Estimates from a network trained on simulations for possibly hypothetical materials:

[ML-r2SCAN and HSE06] SrNiSi4S10 (P4/ncc): high-frequency dielectric constant ε∞ = 4.32
[ML-DFT-r2SCAN] BaAu9Zn3 (C2/m), (010) surface: CO adsorption energy using the regularized-restored SCAN (r²SCAN) functional = -0.58 eV
[ML-r2SCAN+rVV10] CsNa2BS3 (Pmmn): estimated E_gap = 2.96 eV
[ML-r2SCAN+U] cubic Cr3P4O6F6 (No. 217), Cr and P on each other's sites, charge: 0: swap energy ΔE_swap for two nearby atoms = 3.45 eV
[ML-DFT-r2SCAN] orthorhombic Tb4HgS2 (No. 63): heat of formation = -1.52 eV/atom
[ML-r2SCAN+rVV10] Fm-3m LiCl(100) on P42/mnm SnO2(101) (remark: this method failed a lab check): work of separation = 0.76 J m⁻²
[ML-r2SCAN+rVV10] orthorhombic Sr3Pb2C (No. 63), (151)-oriented surface: work function φ = 2.97 eV
[an ML model of the study of adsorption in HSE06+D4 (starting from r2SCAN's structures)] monoclinic Ba12Pd4Pt5Rh5 (No. 15), (100)-oriented surface: fluorine adsorption energy E_ads at the HSE06-D4 level = -2.57 eV